Estimates for ideal, clean interfaces

With ML-predicted r²SCAN+rVV10, we obtain for Ba(110) on Pd-ended PdCoO2(0001) (delafossite structure) (remark: this method has passed no lab check, and failed one on pairs that react) a work of separation of 2.94 J/m². With ML-predicted r²SCAN+rVV10, we obtain for the Fe3Al(111)/CaWO4(112) interface (remark: this method failed a lab check: work of separation) a work of separation of 1.07 J/m². Calculations on Zr(0001) on GaN(10−10) (wurtzite structure) with ML-predicted r²SCAN+rVV10 (remark: this method failed its lab check) yield a work of separation of 3.1 J/m². With ML-predicted r²SCAN+rVV10, we obtain for P4/nmm HfSiS(001) on Cmcm CaAg(010) a work of separation of 1.01 J/m². With ML-predicted r²SCAN+rVV10, we obtain for P63/mmc Zr(10-10) on I4/mmm Pt2Si(100) a work of separation of 4.23 J/m². Calculations on P-3m1 PtTe2(0001) on Pnma PtSi(101) with ML-predicted r²SCAN+rVV10 yield a work of separation of 1.18 J/m². Calculations on the PdGe(101)/TaMoN(001) interface with ML-predicted r²SCAN+rVV10 yield a work of separation of 1.59 J/m². With ML-predicted r²SCAN+rVV10, we obtain for P3221 SiO2(10-11) on P212121 ZnO2H2(001) a work of separation of 2.31 J/m². With ML-predicted r²SCAN+rVV10, we obtain for the MnPS3(001)/CaF2(111) interface a work of separation of 0.25 J/m². With ML-predicted r²SCAN+rVV10, we obtain for Pm-3m ZrRu(110) on P42/mnm SnO2(110) (remark: this method failed a lab check: work of separation) a work of separation of 3.15 J/m². With ML-predicted r²SCAN+rVV10, we obtain for the LaTe(100)/SiC2N4(110) interface (remark: this method failed a lab check: work of separation) a work of separation of 0.68 J/m². With ML-predicted r²SCAN+rVV10, we obtain for the MnPd(110)/HfIr3(111) interface a work of separation of 4.13 J/m². Calculations on Pm-3m KZnF3(110) on P63mc PbI2(0001) [4H polytype] with ML-predicted r²SCAN+rVV10 yield a work of separation of 0.22 J/m². With ML-predicted r²SCAN+rVV10, we obtain for Fm-3m Cu(110) on Pm-3m SrMg(100) a work of separation of 2.35 J/m². Calculations on the Ni3Ge(111)/CaCO3(0001) interface with ML-predicted r²SCAN+rVV10 (remark: this method failed a lab check: work of separation) yield a work of separation of 0.71 J/m². With ML-predicted r²SCAN+rVV10, we obtain for the SiSe2(100)/Ba3As2O8(0001) interface a work of separation of 0.18 J/m².